Compound & Symmetry & Functional & Result \\
\hline
Ca2Zn2GaNi2Ag & R3 & ML-r2SCAN & plasma energy ħω_p 3.96 eV \\
Y$_{4}$IrSiTe$_{2}$ & P2/m & ML-r2SCAN+rVV10 & plasma energy ħω_p 2.77 eV \\
CuTa$_{2}$S$_{4}$ & Pm & ML-r2SCAN & plasma energy ħω_p 2.41 eV \\
LiPd$_{2}$P & Fm$\bar{3}$m & ML-r2SCAN & plasma energy ħω_p 6.53 eV \\
VRu2Rh8 & C2/m & ML-r2SCAN & plasma energy ħω_p 4.61 eV \\
Y$_{4}$AlN$_{3}$ & P6$_{3}$/mmc & ML-r2SCAN & plasma energy ħω_p 3.37 eV \\
ScZrIr & Pnma & ML-r2SCAN & plasma energy ħω_p 2.59 eV \\
Pr$_{8}$ThTe$_{6}$S$_{3}$N & P$\bar{4}$2$_{1}$m & ML-r2SCAN & plasma energy ħω_p 2.42 eV \\
TiVAl6 & Pnma & ML-r2SCAN & plasma energy ħω_p 2.58 eV \\
Mn3Al10Co3Ni6 & Cmmm & ML-r2SCAN, from the Fermi surface & ⟨ω$_{p}$⟩ 3.74 eV \\
Ti$_{3}$NbRh$_{4}$ & Pmmm & ML-r2SCAN & plasma energy ħω_p 4.51 eV \\
FePtSi$_{2}$ & Pmc2$_{1}$ & ML-r2SCAN & plasma energy ħω_p 2.31 eV \\
Hf$_{3}$Rh$_{2}$Ir & P$\bar{3}$m1 & ML-r2SCAN & plasma energy ħω_p 5.39 eV \\
Ta$_{6}$SiP$_{2}$Te$_{3}$ & C2/m & ML-r2SCAN & plasma energy ħω_p 2.60 eV \\
Ti$_{4}$PtRh$_{3}$ & P4/mmm & ML-r2SCAN & plasma energy ħω_p 4.74 eV \\
Ca$_{8}$Ac$_{10}$Bi$_{12}$Pt$_{25}$ & P2 & ML-r2SCAN & plasma energy ħω_p 2.04 eV \\
CrFeNiB$_{3}$ & Pmmn & ML-r2SCAN & intraband plasma energy at the r2SCAN level 2.04 eV \\
Ni$_{2}$RhIr & I$\bar{4}$m2 & ML-r2SCAN & plasma energy ħω_p 5.09 eV \\
IrNi3Zn4 & Pmma & ML-r2SCAN & plasma energy ħω_p 4.35 eV \\
Hf$_{4}$Ag$_{2}$N & I4/mmm & ML-r2SCAN & plasma energy ħω_p 2.87 eV \\
MgCu5 & C2/m & ML-r2SCAN & plasma energy ħω_p 8.33 eV \\
MgNbNiBiP & Cm & ML-r2SCAN & plasma energy ħω_p 2.52 eV \\
Y$_{3}$RhC$_{4}$ & I4cm & ML-r2SCAN & plasma energy ħω_p 2.15 eV \\
Y6SbAs3P2 & C2/m & ML-r2SCAN+rVV10 & plasma energy ħω_p 1.80 eV \\